ML estimates for materials that may not exist.

We ran ML-r²SCAN on NZP-type CdZr<sub>4</sub>P<sub>6</sub>O<sub>24</sub> and found that its ε<sub>∞</sub> is 2.9.

When CuY<sub>2</sub>LiSe<sub>4</sub> (Pmc2<sub>1</sub>) is calculated with ML-r2SCAN and r2SCAN+rVV10, the ε<sub>∞</sub> is 6.7.

When RhTlGeSeS<sub>3</sub> (R-3) is calculated with ML-r2SCAN and HSE06, the ε<sub>∞</sub> is 8.

When Tc<sub>2</sub>CaO<sub>8</sub> (P-3m1) is calculated with ML-r²SCAN, the ε<sub>∞</sub> is 3.0.

When Na3ZnH5 (I4/mcm) is calculated with ML-HSE06, the ε<sub>∞</sub> is 3.0.

When Cr<sub>2</sub>V<sub>2</sub>Sr<sub>2</sub>P<sub>2</sub>O<sub>15</sub> (P-1) is calculated with ML-r2SCAN+U and HSE06, the ε<sub>∞</sub> is 3.7.

When La<sub>2</sub>C<sub>3</sub>N<sub>6</sub> (R-3c) is calculated with ML-r²SCAN, the high-frequency dielectric constant ε<sub>∞</sub> (r2SCAN) is 3.5.

When HfRb<sub>2</sub>Br<sub>2</sub>F<sub>4</sub> (I4/mmm) is calculated with ML-r2SCAN and r2SCAN+rVV10, the ε<sub>∞</sub> is 2.5.

When FeAgF<sub>5</sub> (C2/c) is calculated with ML-r2SCAN+U and HSE06, the ε<sub>∞</sub> is 2.9.

When In<sub>2</sub>BaSe<sub>2</sub>S<sub>2</sub> (Cccm) is calculated with ML-r2SCAN and r2SCAN+rVV10, the ε<sub>∞</sub> is 5.3.

We ran ML-HSE06 on VLi<sub>2</sub>O<sub>3</sub> (C2/c) and found that its ε<sub>∞</sub> is 4.2.

When Sb<sub>2</sub>AlN<sub>3</sub> (Cmc2<sub>1</sub>) is calculated with ML-r²SCAN, the high-frequency dielectric constant ε<sub>∞</sub> (r2SCAN) is 7.2.

We ran ML-r²SCAN on ZnCsP<sub>3</sub>O<sub>9</sub> (R3) and found that its ε<sub>∞</sub> is 2.5.

We ran ML-HSE06 on Zn<sub>2</sub>CoF<sub>12</sub> (P-1) and found that its ε<sub>∞</sub> is 3.5.

When FeCo3Si4O12 (C2221) is calculated with ML-HSE06, the ε<sub>∞</sub> is 3.1.

We ran ML-HSE06 on CaZnCrAs<sub>2</sub>O<sub>10</sub> (Cc) and found that its ε<sub>∞</sub> is 3.8.

When Pb<sub>5</sub>Ge<sub>4</sub>ZrO<sub>15</sub> (P321) is calculated with ML-r²SCAN, the ε<sub>∞</sub> is 4.4.

When MgCaSiTe<sub>2</sub>S<sub>2</sub> (I-42d) is calculated with ML-r²SCAN, the high-frequency dielectric constant ε<sub>∞</sub> (r2SCAN) is 5.7.

We ran ML-r²SCAN on SnAlMgCaAs (P3m1) and found that its high-frequency dielectric constant ε<sub>∞</sub> (r2SCAN) is 13.

We ran ML-r²SCAN on ReMn<sub>5</sub>O<sub>6</sub> (C2/m) and found that its ε<sub>∞</sub> is 6.7.

We ran ML-r²SCAN on GdOAt (P4/nmm) and found that its high-frequency dielectric constant ε<sub>∞</sub> (r2SCAN) is 5.1.

When La<sub>4</sub>O<sub>5</sub>F<sub>2</sub> (Cc) is calculated with ML-r²SCAN, the high-frequency dielectric constant ε<sub>∞</sub> (r2SCAN) is 3.8.

We ran ML-r²SCAN on Cs3K3Al5Te5As3Se4 (Pmm2) and found that its high-frequency dielectric constant ε<sub>∞</sub> (r2SCAN) is 5.2.

When BeCa<sub>2</sub>N<sub>2</sub> (I4/mmm) is calculated with ML-r²SCAN, the ε<sub>∞</sub> is 4.8.

We ran ML-HSE06, on the structure from r2SCAN on Cr<sub>2</sub>AlTlO<sub>8</sub> (C2/m) and found that its ε<sub>∞</sub> is 3.5.

We ran ML-HSE06 on BaLaFeMoO6 (P-42c) and found that its ε<sub>∞</sub> is 6.1.

When trigonal NiBaO2 (P3_121) is calculated with ML-r²SCAN, the high-frequency dielectric constant ε<sub>∞</sub> (r2SCAN) is 4.9.

When YGa3S6 (R-3) is calculated with ML-HSE06, on the structure from HSEsol, the HSE06 electronic dielectric constant is 6.5.

When Rb3BAs2 (C2/c) is calculated with ML-HSE06, the ε<sub>∞</sub> is 4.3.

When Bi3ScMo2O12 (C2/c) is calculated with ML-r²SCAN, the high-frequency dielectric constant ε<sub>∞</sub> (r2SCAN) is 5.2.

When Ca2InO2F5 (P1) is calculated with ML-r²SCAN, the ε<sub>∞</sub> is 2.4.

When Ta4As3PO20 (C2/c) is calculated with ML-HSE06, the ε<sub>∞</sub> is 3.5.